Machine-learning estimates, not calculations

| formula | functional | work of separation [J/m²] |
|---|---|---|
| Cmce P(010) on P21/c ZrO2(111) | estimated r2SCAN+rVV10 | 0.3 |
| tetragonal AlGaAs₂ (100) [zincblende (110)]/tetragonal ZnIn₂Se₄ (100) junction | estimated r2SCAN+rVV10 | 0.6 |